Learned estimates of DFT results for real and hypothetical materials (not simulated directly)

ML-r²SCAN predicts that Na3MoO3(PO4) (Pmmn) has an index of refraction of 1.63.
ML-r²SCANh, of the electrons alone, at long wavelengths gives calcium pyrotantalate (Ca2Ta2O7) (Cmcm) an index of refraction of 2.0.
ML-r²SCAN gives AgAlGeSe4 (I-4) an index of refraction of 2.6.
ML-HSE gives Ag2HgSiS4 (I-42m) an index of refraction of 2.5.